Estimated by a model fitted to DFT

| crystal | functional | remark | result |
|---|---|---|---|
| hexagonal Co(10-10)/CaGa2As2(10-14) | ML-predicted r2SCAN+rVV10 | this method failed a lab check: work of separation | ideal work of separation (W_sep) 2.3 J m⁻² |
| LiF(100)/Cu2HgGeS4(001) | ML-predicted r2SCAN+rVV10 | - | ideal work of separation (W_sep) 0.28 J m⁻² |
| CsCl(100)/perovskite CaSnO3(010) | ML-predicted r2SCAN+rVV10 | - | ideal work of separation (W_sep) 0.67 J m⁻² |
| Pm-3m Ni3Si(111) on I4/mmm Cs2HgO2(101) | ML-predicted r2SCAN+rVV10 | this method failed a lab check: work of separation | ideal work of separation (W_sep) 0.44 J m⁻² |
| Ga(001)/Cr2AlC(0001) | ML-predicted r2SCAN+rVV10 | - | ideal work of separation (W_sep) 3.92 J m⁻² |
| P-6c2 BaTiSi3O9(0001) on P63mc GaN(0001)A | ML-predicted r2SCAN+rVV10 | - | ideal work of separation (W_sep) 2.54 J m⁻² |
| HfSi(210) (FeB type)/NiAl(110) interface | ML-predicted r2SCAN+rVV10 | this method has passed no lab check, and failed one on pairs that react | separation work 2.89 J m⁻² |
| P4/nmm HfSiS(001) on Fm-3m Cs2SnCl6(100) | ML-predicted r2SCAN+rVV10 | this method failed a lab check: work of separation | ideal work of separation (W_sep) 0.22 J m⁻² |
| IrSi(011)/LaCu2(0001) | ML-predicted r2SCAN+rVV10 | - | ideal work of separation (W_sep) 2.9 J m⁻² |
| F-43m GaP(100) on Pm-3m Sr3BiN(100) | ML-predicted r2SCAN+rVV10 | - | ideal work of separation (W_sep) 1.69 J m⁻² |
| PdCu3(110)/Mo3Ga(100) | ML-predicted r2SCAN+rVV10 | - | ideal work of separation (W_sep) 4.25 J m⁻² |
| ZrSi(111)/AcOCl(001) | ML-predicted r2SCAN+rVV10 | this method failed a lab check: work of separation | ideal work of separation (W_sep) 0.61 J m⁻² |
| Ni(110)/Cu6Sn5(100) | ML-predicted r2SCAN+rVV10 | - | ideal work of separation (W_sep) 3.34 J m⁻² |
| cubic ZnS(111)B/BaMg2As2(0001) | ML-predicted r2SCAN+rVV10 | - | ideal work of separation (W_sep) 1.13 J m⁻² |
| Ir3Si4(100)/Ba2ZrO4(001) | ML-predicted r2SCAN+rVV10 | this method failed a lab check: work of separation | ideal work of separation (W_sep) 1.01 J m⁻² |
| ZrB12(100)/TcP3(100) | ML-predicted r2SCAN+rVV10 | this method failed a lab check: work of separation | ideal work of separation (W_sep) 2.57 J m⁻² |
| CuTe(001)/GaS(0001) | ML-predicted r2SCAN+rVV10 | this method failed a lab check: work of separation | ideal work of separation (W_sep) 0.27 J m⁻² |
| ZnWO4(010)/GaBO3(10-11) | ML-predicted r2SCAN+rVV10 | - | ideal work of separation (W_sep) 0.9 J m⁻² |
| Tm(10-11)/SiTe2(0001) | ML-predicted r2SCAN+rVV10 | - | ideal work of separation (W_sep) 2.79 J m⁻² |
| NbB2(11-20)/BiGaO3(010) | ML-predicted r2SCAN+rVV10 | this method failed a lab check: work of separation | ideal work of separation (W_sep) 0.82 J m⁻² |
| Si2N2O(100)/SrCu2O2(100) | ML-predicted r2SCAN+rVV10 | - | ideal work of separation (W_sep) 1.56 J m⁻² |
| YPd3(100)/ZnSe(100) | ML-predicted r2SCAN+rVV10 | this method failed a lab check: work of separation | ideal work of separation (W_sep) 1.66 J m⁻² |
| K2SiF6(110)/cubic La2O3(110) | ML-predicted r2SCAN+rVV10 | - | ideal work of separation (W_sep) 0.56 J m⁻² |
| BaBr2(101)/K2PdCl4(111) | ML-predicted r2SCAN+rVV10 | - | ideal work of separation (W_sep) 0.31 J m⁻² |